Q: What does ML-r2SCAN+rVV10 with HSE06 band edges give for the tetragonal AlGaAs2(100) [zincblende (110)]/monoclinic ScTaO4(010) heterojunction?
A: The valence band offset of AlGaAs2 with respect to ScTaO4 is 3.99 eV.

Task: estimate the ML-r2SCAN+rVV10 with HSE06 band edges result for Fm-3m Li2O(111) on R3c BiFeO3(11-20).
Answer: valence band offset of Li2O with respect to BiFeO3 0.18 eV

Q: What does ML-r2SCAN+rVV10 with HSE06 band edges give for the orthorhombic Cd2GeAs4(001)/trigonal Te(10-10) heterojunction?
A: The valence band offset of Cd2GeAs4 with respect to Te is -0.11 eV.

Q: What does ML-r2SCAN+rVV10 with HSE06 band edges give for 4H SiC(11-20) on F-43m BN(110)?
A: The valence band offset of SiC with respect to BN is 1.06 eV.

Q: What does ML-r2SCAN+rVV10 with HSE06 band edges give for the orthorhombic CaPtO3(010)/orthorhombic BaZnF4(110) heterojunction?
A: The valence band offset of CaPtO3 with respect to BaZnF4 is 2.76 eV.

Q: What does ML-r2SCAN+rVV10 with HSE06 band edges give for the rhombohedral Ge4As2Te7(0001)/cubic ScF3(110) heterojunction?
A: The valence band offset of Ge4As2Te7 with respect to ScF3 is 6.98 eV.

Task: estimate the ML-r2SCAN+rVV10 with HSE06 band edges result for the cubic ZnS(111)A/cubic LaP(100) heterojunction.
Answer: valence band offset of ZnS with respect to LaP -1.32 eV

Task: estimate the ML-r2SCAN+rVV10 with HSE06 band edges result for the orthorhombic Sr2PdO3(001)/cubic SnSe(100) heterojunction.
Answer: valence band offset of Sr2PdO3 with respect to SnSe -1.36 eV

Task: estimate the ML-r2SCAN+rVV10 with HSE06 band edges result for Pbam Pb3O4(110) on P-31m BaSb2O6(10-11), fit 2.
Answer: valence band offset of Pb3O4 with respect to BaSb2O6 2.17 eV

Q: What does ML-r2SCAN+rVV10 with HSE06 band edges give for C2/m In2Si2O7(010) on P-4m2 InGaP2(112) [zincblende (110)]?
A: The valence band offset of In2Si2O7 with respect to InGaP2 is -2.95 eV.

Task: estimate the ML-r2SCAN+rVV10 with HSE06 band edges result for F-43m GaSb(110) on P-3m1 BaMg2Sb2(10-11).
Answer: valence band offset of GaSb with respect to BaMg2Sb2 0.20 eV

Task: estimate the ML-r2SCAN+rVV10 with HSE06 band edges result for the rhombohedral CaMgC2O6(10-11)/orthorhombic AlInN2(010) [wurtzite (10-10)] heterojunction.
Answer: valence band offset of CaMgC2O6 with respect to AlInN2 -2.29 eV

Q: What does ML-r2SCAN+rVV10 with HSE06 band edges give for the monoclinic Cu2GeSe3(010)/cubic ZrCoBi(110) heterojunction?
A: The valence band offset of Cu2GeSe3 with respect to ZrCoBi is 0.20 eV.

Task: estimate the ML-r2SCAN+rVV10 with HSE06 band edges result for the orthorhombic ZrO2(100)/rhombohedral NaInS2(10-14) heterojunction.
Answer: valence band offset of ZrO2 with respect to NaInS2 -1.78 eV

Q: What does ML-r2SCAN+rVV10 with HSE06 band edges give for the cubic Ca3BiN(110)/tetragonal AlInP2(001) [zincblende (100)] heterojunction?
A: The valence band offset of Ca3BiN with respect to AlInP2 is 1.27 eV.

Q: What does ML-r2SCAN+rVV10 with HSE06 band edges give for the tetragonal LiOH(001)/cubic MgAl2O4(110) heterojunction?
A: The valence band offset of LiOH with respect to MgAl2O4 is -0.29 eV.